# Approximate values from a learned model for known or invented materials

tetragonal copper manganese oxide CuMn4O8 in P4/nmm by ML-r2SCAN+U -> elastic constant (C11) 265 GPa
triclinic AuAgSc4Cs6Br22 in P-1 by ML-r2SCAN+rVV10 -> elastic constant (C11) 30 GPa
GdPd2In in Fm-3m by ML-DFT (r2SCAN) -> elastic constant (C11) 145 GPa
hexagonal Mg-Ni-Al compound MgNi2Al3 in P6/mmm by ML-DFT (r2SCAN) -> elastic constant (C11) 198 GPa
tetragonal Cr-Rh-Ag compound Cr2RhAg in P4/mmm by ML-DFT (r2SCAN) -> elastic constant (C11) 230 GPa
tetragonal Mg2Cu2Pt2CaHf in P-4m2 by ML-DFT (r2SCAN) -> elastic constant (C11) 152 GPa
monoclinic lithium yttrium scandium carbide LiY7Sc14C43 in C2/m by ML-DFT (r2SCAN) -> elastic constant (C11) 299 GPa
tetragonal La-Al-Sn compound La2AlSn8 in P4/mmm by ML-DFT (r2SCAN) -> elastic constant (C11) 75 GPa